Estimated by a model fitted to DFT

* Fm-3m Fe3Si (100) on a P-6m2 WC (10-10) substrate: ML-estimated r²SCAN+rVV10 work of separation 6 J/m²
* I4_1/amd Zr9S2 (001) on a P4/mmm K2PdCl4 (001) substrate: ML-estimated r²SCAN+rVV10 (remark: this method failed a lab check: work of separation) work of separation 1.8 J/m²
* P-4m2 HgCdTe2 (001) [zincblende (100)] on a P4/nmm LaOBr (001) substrate: ML-estimated r²SCAN+rVV10 work of separation 0.2 J/m²
* P6_3mc AlN (0001)A on a P-3m1 CaMg2N2 (0001) substrate: ML-estimated r²SCAN+rVV10 work of separation 2.2 J/m²